ML estimates for materials that may not exist (not simulated directly).

ML-r²SCAN+rVV10 run on monoclinic In2Bi4S3O6 in C2/c, T/K = 300 finished: phonon thermal diffusivity Dph = 0.57 mm²/s
ML-r²SCAN run on amorphous B31Mo36W18Si15 (remark: a learned potential made the glass) finished: mean coordination number (MCN) = 11.3
ML-r²SCAN+rVV10 run on Sc5GeSe5 in C2/m finished: maximum ρλ over the transport axes = 43.1 ×10⁻¹⁶ Ω m²
ML-r²SCAN run on hexagonal TiAgAl in P6_3/mmc finished: ρ0 × λ = 17.5 ×10⁻¹⁶ Ω m²